* AlN (101̄0) contacted by PdCoO₂: ML-r2SCAN meta-GGA interface energy -1.80 J/m^2
* Al₂ZnSrS₅ (space group #14), (001) surface: ML-RPBE RPBE adsorption energy of H 1.56 eV
* Ti₃C₂Cl₂ contact to 1L GaSe: ML-r²SCAN+rVV10 with HSE06 band edges (remark: this method failed a lab check) barrier height ΦBn 1.24 eV
* a-Ge₁₃Si₁₁Te₇₆: ML-r²SCAN+D3 (remark: a learned potential made the glass) predicted electronic gap not counting tail states 1.02 eV
* BiTeS (space group #12): ML-r²SCAN+rVV10 predicted energy gap 0.22 eV
* NiHfSi (space group #62): ML-DFT-LDA formation energy per atom -0.99 eV/atom
* Sb₃Ni₂NaTe₂ (space group #156): ML-r2SCAN meta-GGA modulus of elasticity in shear 20.7 GPa
* Pt₂Ru₃V₃ (space group #47): ML-r2SCAN meta-GGA Drude plasma frequency 4.40 eV
* InAlAs₂ (001) contacted by Pt₃In: ML-r2SCAN meta-GGA interface energy 0.23 J/m^2
* MgSc₂ (space group #63): ML-r2SCAN meta-GGA bulk modulus B 49.9 GPa
* amorphous As46Sb8Se46: ML-HSE06 hybrid DFT (remark: a learned potential made the glass) predicted electronic gap not counting tail states 1.97 eV
* Zn(0001) on MgCO3(10−14) (calcite structure): ML-r²SCAN+rVV10 with HSE06 band edges barrier height ΦBn 2.54 eV
* a-Y₀.₄₄Ta₀.₂₈Si₀.₂₈O₁.₉₂: ML-r²SCAN+rVV10 (remark: a learned potential made the glass) E 95 GPa
* Al₂O₃–SbHf interface, with 2 O/nm² at the interface: ML-r2SCAN meta-GGA (remark: a learned potential made the glass) unrelaxed Wad 2.04 J/m^2
* MoFe₂Ge (space group #131), (102) surface: ML-r2SCAN meta-GGA vacuum work function 4.33 eV
* Pt₃Ru₃Pd₈Ni₄ (space group #63): ML-r2SCAN meta-GGA predicted energy gap 0.00 eV
* FeReN2 (space group P63mc): ML-r2SCAN meta-GGA formation energy per atom -0.07 eV/atom
* CdTe (110)/Ge (110) interface, coincidence cell 2: ML-r²SCAN+rVV10 with HSE06 band edges valence-band edge of the film above that of the substrate -1.08 eV
* AgIrNa₂H₆ (space group #164): ML-HSE06 hybrid DFT predicted energy gap 3.38 eV
* Cd₂Na₁₄O₉ (space group #147), substitutional gadolinium on the cadmium site, in the growth limit that most favours this defect: ML-r²SCAN with HSE06 band edges (remark: further charges may be stable) defect formation enthalpy with the Fermi energy at midgap -0.46 eV
* Be2Sn2AsP3 (space group C2), interstitial O: an ML model of the study of a defect (r²SCAN, against HSE06's band edges) (remark: further charges may be stable) defect formation energy at mid-gap under the most favorable growth conditions 3.29 eV
* LaCaSrSbO₆ (space group #2): ML-r2SCAN meta-GGA conduction-band effective mass 0.66 m0
* Ni₂Co₉FeSc₁₂ (space group #1): ML-r²SCAN+D4 modulus of elasticity in shear 58 GPa
* amorphous Tm0.6Al0.4O1.5 on GaAs: ML-r²SCAN with hybrid band edges (remark: a learned potential made the glass; this method failed a lab check; 4f levels left out) conduction-edge offset (barrier for electrons) 2.14 eV
* Mg3CdO4 (space group Cmmm), (110) surface, from the bulk band edges: ML-HSE06 hybrid DFT ionisation energy 5.96 eV
* Ba2Mg12Ga7 (space group P-3): ML-r2SCAN meta-GGA electrical resistivity at 300 K 45.6 micro-ohm cm
* TiRh8 (space group I4/mmm), Rh migration by the vacancy mechanism, path: the easiest: ML-r²SCAN on a learned potential's paths migration barrier Em 1.65 eV
* I41/amd TaBO4(100) on Pnnm CrB4(001): ML-r²SCAN+rVV10 (remark: this method failed a lab check) ideal work of separation 2.07 J/m^2
* stannite SnCdAg₂S₄, substitutional dysprosium on the cadmium site, in the growth limit that most favours this defect: ML-r²SCAN+rVV10 with HSE06 band edges (remark: further charges may be stable) defect formation enthalpy with the Fermi energy at midgap 1.03 eV
* bilayer Cu3Se2O6Br2: ML-r²SCAN+rVV10 (remark: this method failed a lab check) W_sep 0.257 J/m^2
* LuTaS4 (space group P2/c), (11-1) surface, from the bulk band edges: ML-r2SCAN meta-GGA ionisation energy 6.44 eV
* CaSc₂S₄ (space group #122): ML-r2SCAN meta-GGA (remark: without LO-TO splitting) highest optical phonon frequency at Γ 349 cm⁻¹